Crystal; Symmetry; Method; Interband ε2 (2 eV)
Au3Ag2Ba; Immm; ML-r2SCAN meta-GGA; 13.0
CuPd2Ba; P4/mmm; ML-r2SCAN meta-GGA; 14.0
IrZnNbTa3; Cmcm; ML-r2SCAN meta-GGA; 29.6
Ba2Mg4AlBi3; P-4m2; ML-r2SCAN+rVV10; 14.4
Ru3Hf3SiP2; P-62m; ML-r2SCAN meta-GGA; 21.0
SnCu12Zn4Ti; Pm; ML-r2SCAN meta-GGA; 22.5
Ru2BaSb3; P6/mmm; ML-r2SCAN meta-GGA; 14.6
In3AuPd2Mg3; P-62m; ML-r2SCAN meta-GGA; 16.9